Surrogate-model predictions

Within ML-predicted HSE06, the nearest-neighbour pair of Y at a site normally held by Al and Zr on the Al sublattice in α-Al2O3 (R-3c) is found to have a pair binding energy for a Fermi level at the valence band's top of -0.09 eV.